# Machine-learning estimates for known or invented materials

CsLaSiO4 in P212121, temperature: 300 / ML-DFT (r2SCAN) / isotopically pure average lattice thermal conductivity at 300 K (r2SCAN, BTE) 1.50 W/(m·K)
Dy5Ga2Te2 in Cmce / ML-DFT (r2SCAN) / electron-phonon resistivity at 300 K 165 μΩ·cm
Hf₅S₃ in P6₃/mcm, No. 193 / ML-DFT (r2SCAN) / estimated band gap E_g 0.00 eV
F in the Ag matrix (T = 550 K) / ML-DFT (r2SCAN) / free energy change per solute atom on segregation from the bulk to grain boundaries -0.62 eV
TiSnO4 in I41md, V on Ti's site, in the growth that favours it most / ML-r2SCAN with HSE06 band edges (remark: further charges may be stable) / formation energy for E_F in the middle of the band gap -0.10 eV
Na₂MgTaNb₂O₆ (0001) in P-6m2, No. 187 / ML-DFT (r2SCAN) / IP 2.35 eV
CsNaZrCl₆ in I4/mmm, No. 139 / ML-hybrid DFT (HSE06) / estimated band gap E_g 4.92 eV
Cs₂NaRhBr₆ in P-3m1, No. 164 / ML-r2SCAN+rVV10 / electron effective mass 1.42 m_e
LaSi/ZnO(0001) Schottky junction / ML-r2SCAN with HSE06 band edges (remark: this method failed a lab check) / n-type barrier height -0.60 eV
amorphous Ge₉Sb₆₄S₂₇ / ML-r2SCAN with HSE06's shift (remark: a learned potential made the glass; this method failed a lab check) / estimated Tauc gap energy E_T 0.32 eV
Li₃In₉Sb₆Te₂S₄ (10-14) in R3, No. 146 / ML-DFT (r2SCAN) / IP 5.08 eV
CaGe₄O₉ in C2, No. 5, substitutional As impurity at the Ge site / ML-r2SCAN with HSE06 band edges (remark: further charges may be stable) / (+1/0) level relative to the valence band maximum 4.08 eV